Values estimated by a neural network for possibly hypothetical materials (not simulated directly).

Task: estimate the ML-r2SCAN with HSE06 band edges result for Tm on Mg's site in Mg3WN4 (space group Pmn21) (in the growth that favours it most) (remark: further charges may be stable).
Answer: formation energy with the Fermi level at midgap 0.56 eV

Q: What does ML-r2SCAN+rVV10 with HSE06 band edges give for Mn_Ga in Ga2TeS2 (space group I4_1md, No. 109) (under the most favorable growth conditions for the defect) (remark: further charges may be stable)?
A: The formation energy with the Fermi level at midgap is 0.40 eV.

Task: estimate the ML-r2SCAN+rVV10 with HSE06 band edges result for Cl_S in KDyS2 (potassium dysprosium sulfide) (space group R-3m, No. 166) (under the most favorable growth conditions for the defect) (remark: further charges may be stable).
Answer: formation energy with the Fermi level at midgap -0.50 eV

Q: What does ML-r2SCAN with HSE06 band edges give for Cl_O in BaIn2O4 (barium indium oxide) (space group P2_1/c, No. 14) (under the most favorable growth conditions for the defect) (remark: further charges may be stable)?
A: The formation energy with the Fermi level at midgap is 0.75 eV.

Task: estimate the ML-r2SCAN with HSE06 band edges result for Zr on Y's site in Y2WO6 (space group P42/mnm) (in the growth that favours it most) (remark: further charges may be stable).
Answer: formation energy with the Fermi level at midgap -0.94 eV

Q: What does ML-r2SCAN+rVV10 with HSE06 band edges give for Te_i in Be5Te4S (space group Imm2, No. 44) (under the most favorable growth conditions for the defect) (remark: further charges may be stable)?
A: The formation energy with the Fermi level at midgap is 3.74 eV.

Task: estimate the ML-r2SCAN+rVV10 with HSE06 band edges result for V_Sb in GaSbS3 (space group Pnma, No. 62) (under the most favorable growth conditions for the defect) (remark: further charges may be stable).
Answer: formation energy with the Fermi level at midgap 1.21 eV

Q: What does ML-r2SCAN with HSE06 band edges give for Ga_i in zinc gallium telluride (space group I-4, No. 82) (under the most favorable growth conditions for the defect) (remark: further charges may be stable)?
A: The formation energy with the Fermi level at midgap is 1.73 eV.

Q: What does ML-r2SCAN+rVV10 with HSE06 band edges give for V_Rh in Ge2SbRhO6 (space group P-6, No. 174) (under the most favorable growth conditions for the defect) (remark: further charges may be stable)?
A: The formation energy with the Fermi level at midgap is 1.52 eV.

Task: estimate the ML-r2SCAN+rVV10 with HSE06 band edges result for F on S's site in NaY2PS2 (space group P-3m1) (in the growth that favours it most) (remark: further charges may be stable).
Answer: formation energy with the Fermi level at midgap -0.05 eV

Task: estimate the ML-r2SCAN+rVV10 with HSE06 band edges result for Mg_i in molybdenum disulphide (space group R3m, No. 160) (under the most favorable growth conditions for the defect) (remark: further charges may be stable).
Answer: formation energy with the Fermi level at midgap 2.27 eV

Task: estimate the ML-r2SCAN with HSE06 band edges result for Ga_Hf in Ca2Ga2Hf2O9 (calcium gallium hafnium oxide) (space group Pbcn, No. 60) (under the most favorable growth conditions for the defect) (remark: further charges may be stable).
Answer: formation energy with the Fermi level at midgap 0.58 eV

Task: estimate the ML-r2SCAN with HSE06 band edges result for Th_Bi in BVO (space group I4_1/amd, No. 141) (under the most favorable growth conditions for the defect) (remark: further charges may be stable).
Answer: formation energy with the Fermi level at midgap -0.45 eV

Q: What does ML-r2SCAN+rVV10 with HSE06 band edges give for W_i in tungsten diselenide (space group R3m, No. 160) (under the most favorable growth conditions for the defect) (remark: further charges may be stable)?
A: The formation energy with the Fermi level at midgap is 4.98 eV.

Q: What does ML-r2SCAN with HSE06 band edges give for Te_Sb in zinc monoantimonide (space group Pbca, No. 61) (under the most favorable growth conditions for the defect) (remark: further charges may be stable)?
A: The formation energy with the Fermi level at midgap is 1.04 eV.

Task: estimate the ML-r2SCAN+rVV10 with HSE06 band edges result for S on Lu's site in RbLuP2S6 (space group P-1) (in the growth that favours it most) (remark: further charges may be stable).
Answer: formation energy with the Fermi level at midgap 1.04 eV

Q: What does ML-r2SCAN with HSE06 band edges give for interstitial H in NbSbO4 (space group Pna21) (in the growth that favours it most) (remark: further charges may be stable)?
A: The formation energy with the Fermi level at midgap is 0.31 eV.

Task: estimate the ML-r2SCAN with HSE06 band edges result for Mn_Sc in scandium vanadate (space group I4_1/amd, No. 141) (under the most favorable growth conditions for the defect) (remark: further charges may be stable).
Answer: formation energy with the Fermi level at midgap 0.94 eV

Task: estimate the ML-r2SCAN+rVV10 with HSE06 band edges result for V_Te in KSiAsTe (space group P2_1/c, No. 14) (under the most favorable growth conditions for the defect) (remark: further charges may be stable).
Answer: formation energy with the Fermi level at midgap 1.36 eV

Q: What does ML-r2SCAN+rVV10 with HSE06 band edges give for V_Rb in Rb4U2(Te2As6)3 (space group P-1, No. 2) (under the most favorable growth conditions for the defect) (remark: further charges may be stable)?
A: The formation energy with the Fermi level at midgap is 0.48 eV.

Q: What does ML-r2SCAN with HSE06 band edges give for Al on B's site in CuBO2 (space group R-3m) (in the growth that favours it most) (remark: further charges may be stable)?
A: The formation energy with the Fermi level at midgap is 0.66 eV.

Task: estimate the ML-r2SCAN with HSE06 band edges result for Tl_i in Al4TeO7 (space group Pmn2_1, No. 31) (under the most favorable growth conditions for the defect) (remark: further charges may be stable).
Answer: formation energy with the Fermi level at midgap 1.63 eV

Q: What does ML-r2SCAN+rVV10 with HSE06 band edges give for H_i in InAl2As3 (indium aluminum arsenide) (space group Cc, No. 9) (under the most favorable growth conditions for the defect) (remark: further charges may be stable)?
A: The formation energy with the Fermi level at midgap is 1.93 eV.

Task: estimate the ML-r2SCAN with HSE06 band edges result for Ge on P's site in InGa3P4 (space group P-43m) (in the growth that favours it most) (remark: further charges may be stable).
Answer: formation energy with the Fermi level at midgap 0.42 eV